Machine-learning estimates for possibly hypothetical materials (not first-principles results):

Formula	Method	Remark	Formation energy per atom (E_form) [eV per atom]
a-Sn0.67In0.13Si0.13W0.07Ox	ML-r2SCAN+rVV10	a learned potential made the glass	-1.92
amorphous Co0.43Ni0.31Ta0.16Zr0.1 alloy	ML-r²SCAN	a learned potential made the glass	-0.06
a-Te0.74Se0.17Sb0.05Ga0.04	ML-r2SCAN+rVV10	a learned potential made the glass	0.04
amorphous Sn71W15Ga14 oxide	ML-r2SCAN+rVV10	a learned potential made the glass	-1.84
a-Hf0.81Si0.15Al0.04Ox	ML-r2SCAN+rVV10	a learned potential made the glass	-3.58
amorphous Ag54Sb9S20Te17	ML-r2SCAN+rVV10	a learned potential made the glass	-0.01
a-Si0.9P0.07Ba0.03Ox	ML-r2SCAN+rVV10	a learned potential made the glass	-2.94
a-Al0.59Si0.31Y0.1Ox	ML-r2SCAN+rVV10	a learned potential made the glass	-3.19
amorphous silicon yttrium barium oxynitride (Si0.46Y0.28Ba0.26O1.086N0.343)	ML-r2SCAN+rVV10	a learned potential made the glass	-2.88
a-Te0.8As0.08Sb0.06Ga0.06	ML-r2SCAN+rVV10	a learned potential made the glass	0.05
amorphous Hf67Ge20Sc13 oxide	ML-r2SCAN+rVV10	a learned potential made the glass	-3.34
a-In0.9W0.06Zr0.04Ox	ML-r2SCAN+rVV10	a learned potential made the glass	-1.91